# Predictions of a model fitted to DFT for possibly hypothetical materials

We ran ML-r2SCAN on a (102)-oriented TeO surface (P4_2/mmc, tetragonal) and found that its WF is 4.78 eV.